Calculated results with some random noise added

wurtzite GaN, first-neighbour pair formed by one O atom in place of a host N atom and O on the N sublattice; approximate HSE06; binding energy of the neutral pair: -0.45 eV
monoclinic HfO2 (space group P21/c), W on Hf's site next to Y on Hf's site; approximate HSE06; fixed-charge binding energy for W_Hf(-1) + Y_Hf(-1) → W_Hf–Y_Hf(-2): -0.07 eV